crystal	symmetry	system	functional	formation enthalpy [eV]
Tl4CaTe2P3O15	P-1, No. 2	neutral missing O atom (V_O), O-rich conditions	ML-r2SCAN+U	0.86
U3GeSb2Ir3	Pnma, No. 62	neutral missing Ir atom (V_Ir), Ir-rich conditions	ML-r²SCAN	1.59
AlZr2N MAX phase	-	neutral missing Al atom (V_Al), Al-rich conditions	ML-r²SCAN	3.14
AlSr3LiAs2Se2	P2/m, No. 10	neutral missing Se atom (V_Se), Se-rich conditions	ML-r2SCANh	5.18